Neural-network predictions (not first-principles results)

* amorphous SiO2/HfO2 with an oxide layer of 75% B and 25% Y: ML-r²SCAN (remark: a learned potential made the glass; this method failed a lab check; the HfO2 is largely crystalline) threshold shift -0.229 V